Properties predicted by machine learning:

YPdZn (P63/mmc) was studied in ML-DFT-r2SCAN, where its lowest principal unscreened plasma frequency equals 4.48 eV. Within ML-DFT-r2SCAN, CaTiGe3 (P321) is found to have a lowest principal unscreened plasma frequency of 1.88 eV. Y2IrAgGa4 (#38) was studied in ML-DFT-r2SCAN, where its lowest principal unscreened plasma frequency equals 2.98 eV. Within ML-DFT-r2SCAN, Cu7SnAs2 (I4/mmm) is found to have a lowest principal unscreened plasma frequency of 4.92 eV. Sc2MoCo3 (#65) was studied in ML-DFT-r2SCAN, where its lowest principal unscreened plasma frequency equals 2.70 eV. ScGa3Fe3Cu4 (#71) was studied in ML-DFT-r2SCAN, where its lowest principal unscreened plasma frequency equals 3.12 eV. Within ML-DFT-r2SCAN, Sr2Ca7IrRh3 (#187) is found to have a lowest principal unscreened plasma frequency of 2.00 eV. ScMn4P2 (#136) was studied in ML-DFT-r2SCAN, where its lowest principal unscreened plasma frequency equals 1.81 eV. La2AgSi3 (#69) was studied in ML-DFT-r2SCAN, where its lowest principal unscreened plasma frequency equals 2.09 eV. Within ML-DFT-r2SCAN, PrPtSb (#186) is found to have a lowest principal unscreened plasma frequency of 1.69 eV. Y6Al6In5Ni2Ag4 (Cmm2) was studied in ML-DFT-r2SCAN, where its lowest principal unscreened plasma frequency equals 1.88 eV. Y4Pd2Bi5 (#115) was studied in ML-r2SCAN+rVV10, where its lowest principal unscreened plasma frequency equals 2.08 eV.